Estimates for ideal, clean interfaces

{"formula": "orthorhombic CaSnO3 (001) with a cubic YNiBi (110) overlayer", "xc": "ML-predicted r2SCAN+rVV10", "work of separation (WoS) [J/m²]": 1.9}
{"formula": "tetragonal W2B (001) with a tetragonal RuO2 (101) overlayer", "xc": "ML-predicted r2SCAN+rVV10", "work of separation (WoS) [J/m²]": 5}
{"formula": "cubic InAs (100) with a tetragonal MgSiAs2 (101) overlayer", "xc": "ML-predicted r2SCAN+rVV10", "work of separation (WoS) [J/m²]": 1.2}
{"formula": "cubic Fe3Al (100) with a tetragonal Mo3B2 (110) overlayer", "xc": "ML-predicted r2SCAN+rVV10", "work of separation (WoS) [J/m²]": 5.5}
{"formula": "tetragonal CuAu (110) with a cubic TiN (100) overlayer", "xc": "ML-predicted r2SCAN+rVV10", "work of separation (WoS) [J/m²]": 1.6}
{"formula": "hexagonal Tb (10-10) with a cubic TmIn3 (111) overlayer", "xc": "ML-predicted r2SCAN+rVV10", "work of separation (WoS) [J/m²]": 2.3}
{"formula": "I4/mcm Ta2Ni(101) on Cmcm InI(010)", "xc": "ML-predicted r2SCAN+rVV10", "remark": "this method failed a lab check: work of separation", "work of separation (WoS) [J/m²]": 2.2}
{"formula": "tetragonal AgGaSe2 (103) with a cubic CdSe (110) overlayer", "xc": "ML-predicted r2SCAN+rVV10", "work of separation (WoS) [J/m²]": 0.4}
{"formula": "Fd-3m LuIr2(100) on C2/m TaTe2(20-1)", "xc": "ML-predicted r2SCAN+rVV10", "work of separation (WoS) [J/m²]": 1.7}
{"formula": "Im-3m Ta(110) on F-43m BP(100)", "xc": "ML-predicted r2SCAN+rVV10", "remark": "this method failed a lab check: work of separation", "work of separation (WoS) [J/m²]": 4.4}
{"formula": "tetragonal TaNi2 (001) with a tetragonal CoGa3 (001) overlayer", "xc": "ML-predicted r2SCAN+rVV10", "work of separation (WoS) [J/m²]": 3.8}
{"formula": "Fm-3m Ca(111) on Fm-3m Pt(110)", "xc": "ML-predicted r2SCAN+rVV10", "work of separation (WoS) [J/m²]": 4.2}
{"formula": "Cmcm YSi(010) on P63/mmc Cr2AlC(10-10)", "xc": "ML-predicted r2SCAN+rVV10", "work of separation (WoS) [J/m²]": 1.7}
{"formula": "tetragonal BaSrTi2O6 (110) [perovskite (100)] with a cubic LaPt2 (100) overlayer", "xc": "ML-predicted r2SCAN+rVV10", "remark": "this method failed a lab check: work of separation", "work of separation (WoS) [J/m²]": 2.9}
{"formula": "cubic BN (110) with a hexagonal Mo2GaC (10-10) overlayer", "xc": "ML-predicted r2SCAN+rVV10", "remark": "this method failed a lab check: work of separation", "work of separation (WoS) [J/m²]": 1.1}
{"formula": "tetragonal ZnGa2Se4 (100) with a rhombohedral NaLuS2 (10-14) overlayer", "xc": "ML-predicted r2SCAN+rVV10", "work of separation (WoS) [J/m²]": 0.3}
{"formula": "Pm-3n V3Sb(100) on P-3m1 ThCu2P2(0001)", "xc": "ML-predicted r2SCAN+rVV10", "remark": "this method failed a lab check: work of separation", "work of separation (WoS) [J/m²]": 2.5}
{"formula": "Pm-3m VIr3(100) on C2/m AlNbO4(20-1)", "xc": "ML-predicted r2SCAN+rVV10", "remark": "this method failed a lab check: work of separation", "work of separation (WoS) [J/m²]": 1.3}
{"formula": "hexagonal CuScO2 (11-20) with an orthorhombic Cr3C2 (001) overlayer", "xc": "ML-predicted r2SCAN+rVV10", "remark": "this method failed a lab check: work of separation", "work of separation (WoS) [J/m²]": 2}
{"formula": "orthorhombic TiB (210) with a tetragonal Mo2B (101) overlayer", "xc": "ML-predicted r2SCAN+rVV10", "work of separation (WoS) [J/m²]": 4.7}
{"formula": "I4/mmm In(001) on R-3m Bi(01-15)", "xc": "ML-predicted r2SCAN+rVV10", "work of separation (WoS) [J/m²]": 0.7}
{"formula": "orthorhombic KAuO2 (001) with a hexagonal YCu5 (11-21) overlayer", "xc": "ML-predicted r2SCAN+rVV10", "remark": "this method failed a lab check: work of separation", "work of separation (WoS) [J/m²]": 0.3}
{"formula": "P63/mmc Co(10-11) on I4/mmm NbPd3(101)", "xc": "ML-predicted r2SCAN+rVV10", "work of separation (WoS) [J/m²]": 4.9}
{"formula": "orthorhombic Fe3C (010) with a hexagonal AuSn (0001) overlayer", "xc": "ML-predicted r2SCAN+rVV10", "work of separation (WoS) [J/m²]": 3.2}